Estimates, from a fitted model

ML-estimated modulus of compression [GPa]:
Zn0.7Hg0.3Se (zinc mercury selenide), 60
Ce4Ti7P10 (cerium titanium phosphide), 106
V2NiC (vanadium nickel carbide), 217
LiSc0.99Cr0.01SiO4, 129
Re-Ru-Ni-Fe compound ReRuNiFe, 265
CeNi3B (cerium nickel boride), 142
Li2O13Zr6, 145
Rb3As2I9, 12.6